CaAlO2 in P63/mmc
functional: ML-r²SCAN
C11: 230 GPa

intermetallic ScPtCu₄ in P6̄m2
functional: ML-r²SCAN
C11: 224 GPa

MgTa₃Nb₉Ag₃Os₁₆ in F4̄3m
functional: ML-r²SCAN
C11: 432 GPa

calcium yttrium nitride (CaYN₄) in C2/m
functional: ML-r²SCAN
C11: 158 GPa

C3H3Br2Cu2N3 in P63mc
functional: ML-r2SCAN+rVV10
C11: 44 GPa

manganese aluminum thallium phosphide (Mn₂Al₂TlP₁₄) in P312
functional: ML-r²SCAN
C11: 157 GPa

CoNi2Cu in R-3m
functional: ML-r²SCAN
C11: 377 GPa

intermetallic Y₄RuZr in F4̄3m
functional: ML-r²SCAN
C11: 100 GPa